Machine-learning estimates, not calculations

Compound; Symmetry; Case; Functional; Remark; Result
4H-silicon carbide; -; vanadium atom occupying a Si lattice site paired with a Fe atom occupying a C lattice site; ML-estimated HSE06; -; binding energy (positive if they attract) (Fe_C(-1) + vanadium_Si(-1) → Fe_C–vanadium_Si(-2)) 0.58 eV
bixbyite In2O3; -; nearest-neighbour configuration of the Ga_O substitutional defect and a single Ti atom replacing In; ML-HSE06; shallow levels aren't counted; +1/0 charge-state transition energy above the VBM 1.88 eV
wurtzite GaN; -; nearest-neighbor pair of C substituting for N and As on the Ga site; estimated HSE06; shallow levels aren't counted; +1/-1 thermodynamic level below the CBM 0.1 eV
TiO2; P42/mnm; Si migration by the interstitial mechanism, rutile, charge +2; surrogate r2SCAN; -; migration barrier 0.92 eV
α-Al2O3; -; nearest-neighbor pair of S in place of one O atom and a Cl_O substitution; estimated HSE06; shallow levels aren't counted; transition level below conduction band (+3/+2) 6.72 eV
zinc-blende InP; -; V_P-Mn_i complex; ML-estimated HSE06; -; binding energy for E_F pinned at the conduction band's bottom 1.24 eV
orthorhombic Si2N2O; -; F substituting for O next to an interstitial Be atom; ML-estimated HSE06; shallow levels aren't counted; energy of the +1/-1 transition above the valence band top 4.99 eV
C; Fd-3m; vanadium (V, which isn't a vacancy) on C's site next to interstitial H; ML-estimated HSE06; shallow levels aren't counted; transition level above valence band (+2/+1) 0.7 eV
zinc-blende AlAs; -; Hf_Al-Nb_Al pair; ML-predicted HSE06; shallow levels aren't counted; ε(+1/0) − E_V 1.74 eV
polar orthorhombic HfO2; Pca21; Ta in place of one Hf atom paired with W in place of one Hf atom; estimated HSE06; -; fixed-charge binding energy (q = -7) -0.73 eV
beta-Si3N4; P63/m; C_Si-Sb_Si complex; ML-estimated HSE06; -; energy gain upon C_Si(-2) + Sb_Si(-1) → C_Si–Sb_Si(-3) 0.95 eV
α-quartz GeO2; P3121; 1NN complex of one H atom in an interstitial position with La substituting for Ge; estimated HSE06; -; binding energy (positive if they attract) (La_Ge(-1) + H_i(+1) → La_Ge–H_i(0)) 1.64 eV